# Neural-network predictions for possibly hypothetical materials

Calculations on the interface between crystalline Mo3TaC4 and Al2O3, interfacial oxygen 4.5 nm⁻² with ML-r2SCAN (remark: a learned potential made the glass; this method failed a lab check) yield an effective work function of 4.39 eV.
Calculations on P-3m1 Nd2O2Se(01-11) on Pnma Sb2Se3(100) with ML-r2SCAN+rVV10 with HSE06 band edges (remark: 4f levels left out) yield a VBO (film relative to the substrate) of 0.00 eV.
With ML-r2SCAN with HSE06 band edges, we obtain for Nb3Ge/ZnO(000-1) (remark: this method failed a lab check) a Schottky barrier Φ_n of 0.18 eV.
With ML-r2SCAN, we obtain for CeMg3WN5 (Fm-3m) a ΔH_f of -1.00 eV/atom.